Estimated by a model fitted to DFT

{"compound": "4H-CSi", "system": "P–Mg complex (PC–MgC)", "method": "ML-predicted hybrid DFT (HSE06)", "complex binding energy for p-type limit, EF = Ev (positive if bound) [eV]": -0.53}
{"compound": "wurtzite GaN", "system": "O–Ga complex (O_i–Ga_i)", "method": "surrogate hybrid DFT (HSE06)", "complex binding energy for EF = Ev + Eg/2 (positive if bound) [eV]": 1.9}
{"compound": "zinc blende GeSi", "system": "Mn–P complex (Mn_i–P_Ge), compositionally ordered alloy", "method": "surrogate hybrid DFT (HSE06)", "complex binding energy for P_Ge⁺ + Mn_i⁰ -> (P_Ge–Mn_i)⁺ (positive if bound) [eV]": 0.17}
{"compound": "w-AlN", "system": "Li–Li complex (Li_i–Li_Al)", "method": "surrogate hybrid DFT (HSE06)", "complex binding energy for Li_Al⁻ + Li_i⁺ -> (Li_Al–Li_i)⁰ (positive if bound) [eV]": 1.38}